ML estimates for real and hypothetical materials

Task: estimate the ML-HSE06 + spin-orbit coupling result for the InAs/Al$_{0.8125}$Ga$_{0.1875}$As$_{0.75}$P$_{0.25}$ interface, strained to GaAs (110) (remark: this method failed a lab check).
Answer: hole barrier from the first layer into the second 0.95 eV

Task: estimate the ML-HSE06 + spin-orbit coupling result for the Al$_{0.375}$Ga$_{0.625}$As$_{0.25}$Sb$_{0.75}$/ZnMgTe (75% Zn) interface, strained to AlSb (001) (remark: this method failed a lab check).
Answer: hole barrier from the first layer into the second 0.75 eV